Estimates for ideal, clean interfaces

ML-predicted r2SCAN+rVV10 run on F-43m GaAs(111)B/Fm-3m CdF2(110) stack finished: ideal work of separation = 0.95 J m-2
ML-predicted r2SCAN+rVV10 run on Pm-3m TmTl(111)/P-3m1 HfTe2(0001) stack finished: ideal work of separation = 1.26 J m-2
ML-predicted r2SCAN+rVV10 run on Im-3m Nb(110)/P-1 In4Sn3O12(001) stack (remark: this method failed a lab check: work of separation) finished: ideal work of separation = 3.57 J m-2
ML-predicted r2SCAN+rVV10 run on Fm-3m TaC(100)/Fm-3m PbSe(100) stack (remark: this method failed a lab check: work of separation) finished: ideal work of separation = 1.08 J m-2
ML-predicted r2SCAN+rVV10 run on I4mm BaSrTi2O6(100) [perovskite (110)] on Fd-3m MgAl2O4(110) finished: ideal work of separation = 2.55 J m-2
ML-predicted r2SCAN+rVV10 run on Pm-3m VIr3(110)/Fm-3m TiC(100) stack finished: ideal work of separation = 3.62 J m-2
ML-predicted r2SCAN+rVV10 run on P63/mmc Nb2AlC(0001)/P63/mmc Ti2AlC(0001) stack finished: ideal work of separation = 5.32 J m-2
ML-predicted r2SCAN+rVV10 run on I4/m Ti5Te4(110)/Fd-3m Ca2Ta2O7(100) stack (remark: this method failed a lab check: work of separation) finished: ideal work of separation = 0.82 J m-2
ML-predicted r2SCAN+rVV10 run on R-3m NaErS2(0001) on P41212 TeO2(110) finished: ideal work of separation = 1.03 J m-2
ML-predicted r2SCAN+rVV10 run on Fd-3m PrPt2(110)/R-3c InF3(01-12) stack (remark: this method failed a lab check: work of separation) finished: ideal work of separation = 2.73 J m-2
ML-predicted r2SCAN+rVV10 run on Cmc21 Al4CO4(010) on R-3m Ba2NF(10-14) finished: ideal work of separation = 0.49 J m-2
ML-predicted r2SCAN+rVV10 run on P4/mmm FePt(001)/F-43m GaAs(110) stack (remark: this method failed a lab check: work of separation) finished: ideal work of separation = 2.87 J m-2
ML-predicted r2SCAN+rVV10 run on SnO2(100) with a Zn(0001) overlayer (remark: this method failed a lab check: a work of adhesion's change between two substrates) finished: ideal work of separation = 0.85 J m-2
ML-predicted r2SCAN+rVV10 run on Pm-3m ThTe(110) on Fm-3m Ar(110) (remark: this method failed a lab check: work of separation) finished: ideal work of separation = 0.17 J m-2
ML-predicted r2SCAN+rVV10 run on Fm-3m NdTe(100) on R-3m YOF(0001) (remark: this method failed a lab check: work of separation) finished: ideal work of separation = 0.46 J m-2
ML-predicted r2SCAN+rVV10 run on F-43m ZnS(100)/R-3m NaLuS2(10-14) stack finished: ideal work of separation = 0.95 J m-2